At the ML-r2SCAN meta-GGA level, Hf3Zr8TaMo4 (P4/mmm) shows an interband ε2 (1.25 eV) of 27.4.
According to ML-r2SCAN meta-GGA, HfPt9Cr2 (P4/mmm) has an interband ε2 (1.25 eV) of 32.1.
At the ML-r2SCAN meta-GGA level, Ta4GaGeO2 (P-6m2) shows an interband ε2 (1.25 eV) of 32.5.
At the ML-r2SCAN meta-GGA level, Sc2Mo2C3 (C2/m) shows an interband ε2 (1.25 eV) of 24.2.
According to ML-r2SCAN meta-GGA, Sc5Ti5Co2Ru8 (P3m1) has an interband ε2 (1.25 eV) of 22.4.
According to ML-r2SCAN meta-GGA, Li6SnSb (Pmm2) has an interband ε2 (1.25 eV) of 6.5.
At the ML-r2SCAN meta-GGA level, BaTi15Cu25 (P-62m) shows an interband ε2 (1.25 eV) of 35.1.
According to ML-r2SCAN meta-GGA, Y3TiPd4 (P4mm) has an interband ε2 (1.25 eV) of 23.4.